Within ML-DFT-r2SCAN, IrSiO4 (space group P21, monoclinic) is found to have an incompressibility of 180 GPa.